Estimates from a network trained on simulations (not simulated directly)

[ML-DFT-r2SCAN] SnAl2La8 (101) (Immm): work function φ = 2.82 eV
[ML-DD-RSH-CAM] Sn3Al2Ba3O12 (Ia-3d), oxygen vacancy (remark: further charges may be stable): (-/0) defect level above the top of the valence band = 5.44 eV